Surrogate-model predictions

We ran ML-HSE06 on a complex of substitutional Sc on the Hf site and Si on the Hf sublattice at nearest-neighbour separation in monoclinic HfO2 and found that its energy gain upon Sc_Hf(-1) + Si_Hf(-2) → Sc_Hf–Si_Hf(-3) is -0.19 eV.